Estimated by a model fitted to DFT

{"formula": "P21/m ZrTe3(001) on R3m NiS(10-11)", "xc": "surrogate r2SCAN+rVV10", "interface separation energy [J m⁻²]": 0.43}
{"formula": "Fm-3m TiN(100)/P63/mmc K3Bi(10-11) interface", "xc": "surrogate r2SCAN+rVV10", "remark": "this method failed a lab check: work of separation", "interface separation energy [J m⁻²]": 0.43}
{"formula": "Li(110) on top of matlockite-type LaOCl(001)", "xc": "surrogate r2SCAN+rVV10", "remark": "this method failed a lab check: a work of adhesion's change between two substrates", "work of interfacial separation per unit area [J m⁻²]": 0.46}
{"formula": "R-3c AlF3(11-20)/Pna21 BiInO3(010) interface", "xc": "surrogate r2SCAN+rVV10", "interface separation energy [J m⁻²]": 1.19}
{"formula": "P4/mmm FePt(001)/Amm2 KNbO3(100) interface", "xc": "surrogate r2SCAN+rVV10", "remark": "this method failed a lab check: work of separation", "interface separation energy [J m⁻²]": 0.1}
{"formula": "Fd-3m CoCr2O4(100)/I4/mcm Ba3TiS5(001) interface", "xc": "surrogate r2SCAN+rVV10", "interface separation energy [J m⁻²]": 1.96}
{"formula": "P6/mmm CoSn(20-21)/C2/m Pt3Si(110) interface", "xc": "surrogate r2SCAN+rVV10", "interface separation energy [J m⁻²]": 3.03}
{"formula": "Fm-3m Au(110) on Fm-3m DyH2(111)", "xc": "surrogate r2SCAN+rVV10", "interface separation energy [J m⁻²]": 2.41}